Pr3Hf2Ta14Zn3C8 in P-6m2 was studied in ML-r2SCAN meta-GGA, where its shear modulus G equals 92 GPa.
C8LaLu16Si8Y7 in No. 166 was studied in ML-r2SCAN meta-GGA, where its bulk modulus equals 87 GPa.
Within ML-r2SCAN meta-GGA, the ruthenium iridium boride Ru2IrB3 in No. 189 is found to have a shear modulus G of 151 GPa.
amorphous B9Fe84Ni7 was studied in ML-r2SCAN meta-GGA (remark: a learned potential made the glass; the modulus is about 15% above a fully relaxed glass's), where its tensile modulus equals 151 GPa.
Within ML-HSE06 hybrid DFT, NaAuGa2Te4 in I-4 is found to have an estimated band gap of 1.18 eV.
AuCs10Ga5H18 in No. 4 was studied in ML-r2SCAN meta-GGA, where its me* equals 1.45 m_e.
Be2CaO10Si2Y2 in No. 14 was studied in ML-HSE06 hybrid DFT, where its optical dielectric constant equals 3.09.
Within ML-r2SCAN+rVV10, a (116) slab of vanadium germanide V5Ge in No. 131 is found to have a work function φ of 4.11 eV.
Within ML-r2SCAN+rVV10, amorphous Se42Si52Te6 (remark: a learned potential made the glass) is found to have an energy of formation ΔEf of -0.18 eV per atom.
Within ML-r2SCAN+rVV10, amorphous La0.46Hf0.27Bi0.24Sc0.03O1.635 (remark: a learned potential made the glass) is found to have an energy of formation ΔEf of -3.19 eV per atom.
Within ML-r2SCAN+U, the thallium vanadium fluoride Tl2VF6 in No. 71 is found to have an effective mass of holes of 7.5 m_e.
Within ML-GGA-PBEsol, Y2Zn15Pd2 in R-3m is found to have a bulk resistivity at room temperature of 24.3 μΩ·cm.
Within ML-r2SCAN with HSE06's shift, amorphous Nb0.9Ti0.1O2.45 (remark: a learned potential made the glass; this method failed a lab check) is found to have an estimated Tauc gap energy ET of 4.13 eV.
amorphous Si0.32Mg0.3Al0.24Ta0.14O1.65 was studied in ML-HSE06 hybrid DFT (remark: a learned potential made the glass), where its estimated electronic band gap taking tail states into account equals 5.29 eV.
cubic BaSnO3(110) covered by hexagonal ZnO(11-20) was studied in ML-r2SCAN+rVV10 (remark: this method failed a lab check), where its work of interfacial separation equals 1.61 J m⁻².
Within ML-r2SCAN meta-GGA, VIr3 on GaN(000-1) is found to have an areal energy density of the interface of 1.96 J m⁻².